Predictions of a model fitted to DFT for known or invented materials

Crystal & Symmetry & Case & Method & Remark & Result \\
\hline
TlTaO3 & R3c & - & ML-r2SCAN & - & average LTC at 300 K excluding isotope scattering, from r2SCAN Boltzmann transport calculations 3.2 W/(m K) \\
amorphous La61Al21Sb18 oxide & - & - & an ML model of a learned potential & - & density ρ 5.3 g/cm³ \\
PtSiSb3 & Pnma & - & ML-r2SCAN & - & heat of formation -0.2 eV/atom \\
bilayer MgGa2S4 & - & - & ML-r2SCAN+rVV10 & this method failed a lab check & work of adhesion (W_ad) 0.25 J/m^2 \\
MgMn(CO3)2 & R-3 & - & ML-r2SCAN+U and HSE06 & - & high-frequency dielectric constant ε_∞ 2.8 \\
HgGeN2 & Pna21 & (110) surface & ML-r2SCAN & - & ionization energy 5.4 eV \\
PbIn2S4 & C2/m & (110) surface, from the bulk band edges & ML-r2SCAN+rVV10 & - & ionization energy 5.5 eV \\
PtGeSe(010) surface & Pca21, #29 & - & ML-r2SCAN+rVV10 & - & ionization energy 5.7 eV \\